Task: estimate the ML-r2SCAN meta-GGA result for Sc2HHfN (space group P4/mmm).
Answer: unscreened Drude plasma frequency ħω_p 3.5 eV

Task: estimate the ML-r2SCAN with HSE06 band edges result for ScRh/3C-SiC(001) (remark: this method failed a lab check).
Answer: hole Schottky barrier 1.7 eV

Task: estimate the ML-r2SCAN meta-GGA result for GeKNO (space group Pca2_1, No. 29).
Answer: electron polaron coupling constant α 1.7

Task: estimate the ML-r2SCAN meta-GGA result for CaNi6V12 (space group R-3m, No. 166).
Answer: R(450 nm) 58 %